Values estimated by a neural network for materials that may not exist (not first-principles results)

compound	symmetry	functional	interband ε2 (5 eV)
Sn3RuNb12	#47	ML-DFT-r2SCAN	10.6
InMgRh2	#225	ML-DFT-r2SCAN	5.39
Ti2Mg2N3	#12	ML-DFT-r2SCAN	6.27
ordered Zr2Ga2.5Al0.5	#83	ML-DFT-r2SCAN	12.0
Al12Pt7Eu2	#174	ML-DFT-r2SCAN	7.83
Ir4Ni5Cr15	#2	ML-DFT-r2SCAN	9.5
Nb3SiPC	#6	ML-DFT-r2SCAN	11.8
Sn2Zn5Bi	#71	ML-DFT-r2SCAN	2.95
Sr2PtGa	P4/mmm	ML-DFT-r2SCAN	4.40
Zn8Gd15Ca5Ge4	#139	ML-DFT-r2SCAN	6.20
Al2ZnSr2	#162	ML-DFT-r2SCAN	3.92
Ir8CoZn5Ti	#71	ML-DFT-r2SCAN	7.45
Ba6Sr18Mg5Ti2Ni4	R3m	ML-DFT-r2SCAN	1.87
TiNi2Ge2	P4/nmm	ML-DFT-r2SCAN	9.7
Rh6InS8	#147	ML-DFT-r2SCAN	7.46
Mo4AuAlN2	P-6m2	ML-DFT-r2SCAN	10.4
SrAuCuTe	#166	ML-DFT-r2SCAN	6.54
Ga4SrIn4	#87	ML-r²SCAN+rVV10	2.40
GaSn7Sr2	#115	ML-DFT-r2SCAN	4.27
Ba3Zr6Fe5Pd10	Pm	ML-DFT-r2SCAN	7.60
Zr6H	P-31m	ML-DFT-r2SCAN	6.75
LuHfCO	#160	ML-DFT-r2SCAN	4.81
PdSnNi3Se19	#44	ML-r²SCAN+rVV10	5.80
Al4Bi4Ca3	#217	ML-DFT-r2SCAN	6.56